| Formula | Symmetry | Case | Method | Remark | Result |
|---|---|---|---|---|---|
| Ga2SbN | No. 122 | temperature: 300 | ML-r2SCAN+rVV10 | - | isotropic average of the lattice thermal conductivity tensor at room temperature without isotopic disorder (phonon Boltzmann equation, r2SCAN meta-GGA) 18.7 W m⁻¹ K⁻¹ |
| amorphous aluminum niobium oxide (Nb/(Al+Nb) = 0.24) | - | - | ML-r2SCAN with HSE06's shift | a learned potential made the glass; this method failed a lab check | estimated optical band gap (Tauc) 4.43 eV |
| GaAl4Sb5 | Imm2 | (010) surface | an ML model of the study of adsorption in HSE06+D4 (starting from r2SCAN's structures) | - | E_ads of OH (HSE06+D4) -0.37 eV |
| C2H24Co2N22O8 | No. 2 | - | ML-r2SCAN | - | ion-clamped dielectric constant 3.15 |
| Mo3Nb3B4 | Amm2 | - | ML-r2SCAN | - | plasma frequency 4.40 eV |
| amorphous Si17B35C28H20 at 2.463 g/cm³ | - | - | ML-r2SCAN | a learned potential made the glass | zero-frequency dielectric constant 12.1 |
| Sc2O3 | C2/m | O vacancy | ML-r2SCAN | further charges may be stable | acceptor level (0/−1) above Ev 4.78 eV |
| Nb2OP | No. 194 | (10-12) surface plane | ML-r2SCAN | - | vacuum work function 3.70 eV |
| A15 Mo | - | dilute Cu impurity | ML-r2SCAN | - | heat of solution ΔH_sol from the pure element 0.75 eV |
| CuAgZn2 | No. 123 | - | ML-r2SCAN | - | enthalpy of formation -0.05 eV/atom |
| Ni(O2)2F2 | No. 29 | - | ML-r2SCAN+rVV10 | - | bulk modulus 16.9 GPa |
| R3m MoS2(0001) on P4/nmm SrHCl(001) | - | - | ML-r2SCAN+rVV10 with HSE06 band edges | - | valence band step from SrHCl to MoS2 1.22 eV |
| ScMnPt2 | Pmmm | (012) surface | ML-r2SCAN | - | vacuum work function 4.09 eV |
| Ba2SiSe4 | No. 11 | nitrogen-for-selenium substitution | ML-HSE06 | further charges may be stable | acceptor level (0/−1) above Ev 0.82 eV |
| C7H5NO4 | No. 2 | - | ML-r2SCAN+rVV10 | - | electron effective mass m* 5.8 m_e |
| ordered In1.75Ga0.25O3 | No. 148 | oxygen self-interstitial, growth conditions most conducive to defect formation | ML-r2SCAN with HSE06 band edges | further charges may be stable | formation energy for EF in the middle of the band gap 2.93 eV |
| Sr3Ge8O15 | No. 55 | - | ML-r2SCAN+rVV10 | - | estimated bandgap 2.69 eV |
| Rh(001) deposited on S-terminated 211 MAX-type Ti2SC(0001) | - | - | ML-r2SCAN+rVV10 | this method failed a lab check | ideal work of separation (W_sep) 2.86 J m⁻² |
| Ho2Al2Tl2Te11 | No. 164 | - | ML-r2SCAN+rVV10 | - | shear modulus of elasticity 11.0 GPa |
| a-Al2O3 with a largely disordered Ba3Ta overlayer | - | - | ML-r2SCAN | a learned potential made the glass | unrelaxed W_sep 2.91 J m⁻² |
| calcium ferrite-type SrIn2O4 | - | nitrogen-for-oxygen substitution | ML-HSE06 | further charges may be stable | acceptor level (0/−1) above Ev 1.87 eV |
| SrCaHfO4 | No. 107 | - | ML-HSE06 | - | estimated bandgap 5.24 eV |
| NaH7I2Br6 | No. 13 | - | ML-r2SCAN+rVV10 | - | bulk modulus 9.5 GPa |
| Al0.75Ga0.25As0.5P0.5/GaAs0.125P0.875 heterostructure, coherently strained to (110)-oriented Al0.9375Ga0.0625As | - | - | ML-HSE06 + spin-orbit coupling | this method failed a lab check | conduction band step from Al0.75Ga0.25As0.5P0.5 to GaAs0.125P0.875 0.01 eV |